Estimates only: a machine-learned model predicted what each named method would give, and no value below is a calculation or measurement. Some random noise has been added.

Estimated work of separation for a film of Pd(111) on Al-ended LiAlO2(101) (γ-LiAlO2 structure) with 4.8 atoms/nm² of F at the interface (remark: this method failed a lab check: a work of adhesion's change between two substrates) (ML-estimated r2SCAN+rVV10): about 2.14 J/m2.
Result for an interstitial Al atom and an extra Cu atom between lattice sites in adjacent positions in the silicon lattice, ML-estimated HSE06 level, pair stabilization energy (energy saved by combining two neutral defects into a neutral complex): about 0.7 eV.
Method: ML-estimated HSE06; property: defect-defect binding energy; structure: F substituting for O as a nearest neighbour of an extra Fe atom between lattice sites in rutile TiO2 (remark: all defects neutral); value: about -0.3 eV.
Question: For the W-on-Ga substitution as a nearest neighbour of Br occupying one P site in GaP (F-43m), what is the pair dissociation energy (energy needed to split the neutral pair into isolated neutral defects) in ML-estimated HSE06? Answer: -0.2 eV.
The relaxed adhesion energy (work per area to split the interface, minimized over which surface keeps the impurity) that ML-estimated r2SCAN+rVV10 assigns to a layer of Al3Sc(111) on a substrate of Ta2C(01-11) (anti-CdI2 structure) with N at 0.88 monolayer coverage sandwiched between them (remark: this method has passed no lab check, and failed one on pairs that react) is 2.0 J/m2.
The minimum segregation energy (interface minus semiconductor interior, at the most favourable site) for an extra Cu atom between lattice sites at the interface between W and Si(111) (remark: an idealized interface), according to ML-estimated r2SCAN, is -1.0 eV.
We consider interstitial B bound to the vacancy-centred In4V cluster in Ge, for which the ML-estimated HSE06 trap binding energy (last interstitial only, all species neutral, positive if trapped) is 2.2 eV.
Note on the nearest-neighbour configuration of one W atom in place of a host Zn atom and one Li atom in an interstitial position in zinc-blende ZnSe (remark: all defects neutral): defect-pair binding energy with ML-estimated HSE06 is 0.9 eV.
The predicted pair stabilization energy (energy saved by combining two neutral defects into a neutral complex) for F at a site normally held by O paired with the Ag interstitial at nearest-neighbour distance in α-Al2O3, using ML-estimated HSE06, is about -0.1 eV.
Applied to Al at a site normally held by Si at the interface of SiGe(001) with an overlayer of amorphous Ca0.8Ge0.2O1.2 (remark: an idealized interface; a learned potential made the glass), ML-estimated r2SCAN gives the segregation energy (dopant energy at the best interface site minus that inside the semiconductor) as -0.77 eV.
Estimated binding energy (cost of moving the two defects far apart, all species neutral) for the nearest-neighbour pair of a single Re atom replacing Ge and substitutional Cr in Ge (Fd-3m) (ML-estimated HSE06): about 1.7 eV.
